Surrogate-model predictions

1. HfSi(001) (Pnma) with a SrRuO3(010) (Pnma) overlayer: surrogate r2SCAN+rVV10 W_sep 3.2 J m⁻²
2. Ti2GaN(0001) (P63/mmc) with a NiGe(001) (Pnma) overlayer: surrogate r2SCAN+rVV10 W_sep 4 J m⁻²
3. NiB(111) (Cmcm) with a Mo2N(001) (I41/amd) overlayer: surrogate r2SCAN+rVV10 W_sep 3.2 J m⁻²
4. Mo5Si3(101) (I4/mcm) with a Cu2GeTe3(121) (Imm2) overlayer: surrogate r2SCAN+rVV10 W_sep 2.6 J m⁻²
5. In(101) on YB6(111) (calcium hexaboride structure): surrogate r2SCAN+rVV10 (remark: this method has passed no lab check, and failed one on pairs that react) W_sep 0.9 J m⁻²
6. Cu3VS4(100) (P-43m) with a RuAl(100) (Pm-3m) overlayer: surrogate r2SCAN+rVV10 (remark: this method failed a lab check: work of separation) W_sep 2.7 J m⁻²
7. YSi2(10-10) (P6/mmm) with a Ni2B(110) (I4/mcm) overlayer: surrogate r2SCAN+rVV10 W_sep 4.6 J m⁻²
8. TaON(100) (P21/c) with a Ni(100) (Fm-3m) overlayer: surrogate r2SCAN+rVV10 (remark: this method failed a lab check: work of separation) W_sep 1.7 J m⁻²
9. Ca(111) on AlF3(10−10) (rhombohedral trifluoride structure): surrogate r2SCAN+rVV10 (remark: this method failed a lab check: a work of adhesion's change between two substrates) W_sep 1.8 J m⁻²
10. V2B3(010) (Cmcm) with a HgIn(10-14) (R-3m) overlayer: surrogate r2SCAN+rVV10 W_sep 2.8 J m⁻²
11. YB2(10-10) (P6/mmm) with a Nb4O5(201) (P42/nmc) overlayer: surrogate r2SCAN+rVV10 W_sep 3.3 J m⁻²
12. Ge(100) (Fd-3m) with a LaPt2(100) (Fd-3m) overlayer: surrogate r2SCAN+rVV10 (remark: this method failed a lab check: work of separation) W_sep 2.6 J m⁻²